ML-r2SCAN+rVV10 predicts that orthorhombic MoGe₂(100) grown on tetragonal Sn(100) (remark: this method failed a lab check) has an interface separation energy of 1.8 J/m2.
ML-r2SCAN+rVV10 gives tetragonal Ti₅Si₄(101) grown on orthorhombic AlGaN₂(100) [wurtzite (11-20)] (remark: this method failed a lab check) an interface separation energy of 2.6 J/m2.